crystal, space group, theory, birefringence
In6CrO12, R-3, ML-DFT (r2SCAN), 0.112
Sr3In2AsP3, P-1, ML-hybrid DFT (HSE06), 0.161
CaVO3, P21/m, ML-hybrid DFT (HSE06), 0.187
Bi2TeF4, Ama2, ML-hybrid DFT (HSE06), 0.391
ScMo2O7Cl, P2/c, ML-DFT (r2SCAN), 0.186
Sr3SiO5, P4/ncc, ML-hybrid DFT (HSE06), 0.010
LiMg2Al5Te10, P-1, ML-r²SCAN and r²SCAN+rVV10, 0.063
MgP2O6, C2/m, ML-DFT (r2SCAN), 0.038
Be3Zn2B2Se8, P3, ML-DFT (r2SCAN), 0.036
CaYP7O20, C2/c, ML-hybrid DFT (HSE06), 0.018
LiZn2GaO4, P1, ML-DFT (r2SCAN), 0.023
LaCuTe2, P2_1/c, ML-DFT (r2SCAN), 0.194
LiYO2, P2_1/c, ML-DFT (r2SCAN), 0.035
SrGa2SeS3, P1, ML-hybrid DFT (HSE06), 0.175
CsBaAlBiS6, P-1, ML-hybrid DFT (HSE06), 0.327
Li3Zn4AsS8, P-4, ML-hybrid DFT (HSE06), 0.031
C40H32N2O2, C2, ML-DFT (r2SCAN), 0.374
RbAg, Pbcn, ML-hybrid DFT (HSE06), 0.160
CaAl2O4, Pnma, "ML-r²SCAN, of the electrons alone, at long wavelengths", 0.019
Ni2Mn3O8, Pmn21, "ML-HSE06, on the structure from r²SCAN, of the electrons alone, at long wavelengths", 0.459
LiLuRuO4, Pnma, ML-DFT (r2SCAN), 0.334
Ba2Al6Cd5Te16, I-4, ML-r²SCAN and r²SCAN+rVV10, 0.030
ScZn2GaTe4, I-42m, "ML-r²SCAN, of the electrons alone, at long wavelengths", 0.075
Na4Al2O5, P21/c, ML-hybrid DFT (HSE06), 0.014
La2MgZrO6, P2_1/c, "ML-r²SCAN, of the electrons alone, at long wavelengths", 0.043
BaLaSc3O7, Cmm2, ML-hybrid DFT (HSE06), 0.030
Sr6YGa(BO3)6, R-3, ML-hybrid DFT (HSE06), 0.020
Na2GaF4, P2_1/c, ML-r²SCAN+U and HSE06, 0.019
minium (Pb3O4), -, ML-hybrid DFT (HSE06), 0.039
Ba2HoBiO6, R-3, "ML-r²SCANh, of the electrons alone, at long wavelengths", 0.010
NiCd3O4, Cm, ML-hybrid DFT (HSE06), 0.062
Be3MnFe8O16, P-4m2, "ML-HSE06, on the structure from r²SCAN+U, of the electrons alone, at long wavelengths", 0.026